Surrogate-model predictions

According to ML-predicted HSE06, substitutional Sn on the Hf site paired with an interstitial H atom at nearest-neighbour distance in monoclinic HfO2 in P21/c (remark: shallow levels aren't counted) has a (-1/-3) level measured from the valence band maximum of 4.81 eV.